Surrogate-model predictions

According to surrogate HSE06, Ga on O's site next to Ga on Si's site in alpha-quartz SiO2 in P3221 (remark: shallow levels aren't counted) has a transition level below conduction band (+4/+3) of 7.14 eV.